Formula, Functional, Remark, Work of separation [J/m²]
film of In(101) on Pd2Si(10−11), ML-r2SCAN+rVV10, this method failed a lab check, 1.91
film of W(110) on corundum-structured In2O3(01−12), ML-r2SCAN+rVV10, this method failed a lab check, 2.94
film of Na(110) on ZrSi(210), ML-r2SCAN+rVV10, this method failed a lab check, 1.05
film of Ag(001) on B-terminated W2B(001), ML-r2SCAN+rVV10, this method failed a lab check, 2.39
Zn(0001) on B-ended HfB2(0001) (aluminium diboride structure), ML-r2SCAN+rVV10, this method failed a lab check, 2.44
film of Y(0001) on SnO2(110), ML-r2SCAN+rVV10, this method failed a lab check, 4.41
Ru(0001) on CoSi2(111) (fluorite structure), ML-r2SCAN+rVV10, this method failed a lab check, 4.46
film of Ni(001) on Ti-terminated Ti2SnC(0001), ML-r2SCAN+rVV10, this method failed a lab check, 5.44
film of Sc(0001) on tungsten carbide-structured TaN(10−10), ML-r2SCAN+rVV10, this method failed a lab check, 3.88
film of K(110) on NaCl(110), ML-r2SCAN+rVV10, this method failed a lab check, 0.24
film of K(110) on ZrSiO4(101), ML-r2SCAN+rVV10, this method failed a lab check, 0.86
film of CuPd(110) on MgSiN2(010), ML-r2SCAN+rVV10, this method failed a lab check, 1.85
film of Ag(001) on LaPO4(001), ML-r2SCAN+rVV10, this method failed a lab check, 0.60
film of Bi(0001) on Zr-terminated SrZrO3(010), ML-r2SCAN+rVV10, this method failed a lab check, 0.43
Mo(110) on WB(110) (α-MoB structure), ML-r2SCAN+rVV10, this method failed a lab check, 4.79
Os(0001) on Nb2C(01−12) (anti-CdI2 structure), ML-r2SCAN+rVV10, this method failed a lab check, 4.27
film of Cu(111) on Ta-terminated Ta2AlC(0001), ML-r2SCAN+rVV10, this method failed a lab check, 4.43
film of K(110) on MgTiO3(0001), ML-r2SCAN+rVV10, this method failed a lab check, 0.90
film of Cu(001) on Sr-terminated SrHfO3(101), ML-r2SCAN+rVV10, this method failed a lab check, 1.09
film of Cd(0001) on Zr-terminated SrZrO3(101), ML-r2SCAN+rVV10, this method failed a lab check, 0.69
film of Fe(110) on BaO(110), ML-r2SCAN+rVV10, this method failed a lab check, 1.53
Ni(001) on TiB(210) (FeB structure), ML-r2SCAN+rVV10, this method failed a lab check, 4.81
CuPd(110) on ThO2(110) (fluorite structure), ML-r2SCAN+rVV10, this method failed a lab check, 1.24
film of CuZn(110) on SrF2(110), ML-r2SCAN+rVV10, this method failed a lab check, 0.43
film of Pd(111) on MoB2(10−14), ML-r2SCAN+rVV10, this method failed a lab check, 3.89
film of La(001) on Ni2Si(210), ML-r2SCAN+rVV10, this method failed a lab check, 3.04
film of Ru(0001) on PdSi(111), ML-r2SCAN+rVV10, this method failed a lab check, 3.96
film of TiN(001) on Y2SiO5(−111), ML-r2SCAN+rVV10, this method failed a lab check, 1.16
Fe(110) on LaScO3(010) (orthorhombic perovskite structure), ML-r2SCAN+rVV10, this method failed a lab check, 1.77
film of K(110) on anatase-structured TiO2(001), ML-r2SCAN+rVV10, this method failed a lab check, 1.10
film of Sn(100) on PbO(001), ML-r2SCAN+rVV10, this method failed a lab check, 0.36
film of CuAu(101) on NaTaO3(120), ML-r2SCAN+rVV10, this method failed a lab check, 0.59